None of the values below was calculated or measured; each is a machine-learned estimate of what the named method would yield. Some random noise has been added.

For the thallium(0001)/β-gallia-type gallium oxide (100) stack with P at an areal density of 8.5 nm^-2 between the layers (remark: this method failed a lab check: a work of adhesion's change between two substrates), the work of separation (relaxed separated slabs minus the joined interface, per unit area, with the impurity on its preferred side) at the surrogate r2SCAN+rVV10 level of theory is about 0.49 J m⁻².
Our surrogate r2SCAN+rVV10 estimate of the separation energy per unit area (after relaxation, impurity kept on the side that minimizes the energy) for palladium silicide (11-21) coated with chromium(110), with 7.5 C atoms per square nanometre at the boundary (remark: this method has passed no lab check, and failed one on pairs that react) is about 2.36 J m⁻².
Surrogate r2SCAN puts the relaxed separation energy per unit area for the titanium nitride (001)/B-terminated magnesium diboride (0001) boundary decorated with an amount of B equivalent to 0.14 ML (remark: not checked against measurements) at about 1.5 J m⁻².
For silver(001) on Al-terminated Ti2AlN(0001) with 0.18 ML of Cl where the two meet (remark: this method has passed no lab check, and failed one on pairs that react), the work of adhesion (energy per area to part the interface into relaxed surfaces, leaving the impurity where the energy is lower) expected from surrogate r2SCAN+rVV10 is 1.46 J m⁻².
The surrogate r2SCAN number for the relaxed interfacial work of separation of bismuth(0001)/Ta-terminated tantalum diboride (0001) with 8.9e14 atoms/cm² of B between film and substrate (remark: not checked against measurements) is about 1.45 J m⁻².
Using surrogate r2SCAN+rVV10, we find that the work of separation after relaxation for the titanium nitride (001)/niobium pentoxide (111) interface after the addition of F at a dose of 9.9e14 cm^-2 (remark: this method failed a lab check: a work of adhesion's change between two substrates) is 0.7 J m⁻².
Applied to the silver(001)/dimolybdenum nitride (001) boundary decorated with 9.7 atoms/nm² of O (remark: this method has passed no lab check, and failed one on pairs that react), surrogate r2SCAN+rVV10 gives the interfacial work of separation (both surfaces relaxed, impurity retained by the one that binds it more strongly) as about 1.2 J m⁻².
For rhenium(0001) deposited over 12.4 atoms of B per square nanometre on lanthanum oxyorthosilicate (-101) (remark: this method failed a lab check: a work of adhesion's change between two substrates), we find the surrogate r2SCAN+rVV10 impurity-modified work of separation to be 0.95 J m⁻².
Next is the titanium nitride (001)/dimolybdenum carbide (111) junction incorporating a sheet density of 2.7e14 O atoms per cm² (remark: this method has passed no lab check, and failed one on pairs that react), where surrogate r2SCAN+rVV10 puts the work of separation after relaxation at 2.4 J m⁻².
In this work, the relaxed separation work for a layer of copper(001) on a substrate of tantalum disilicide (0001) with P at a dose of 1.0e15 cm^-2 sandwiched between them (remark: this method has passed no lab check, and failed one on pairs that react) at the surrogate r2SCAN+rVV10 level is about 2.5 J m⁻².
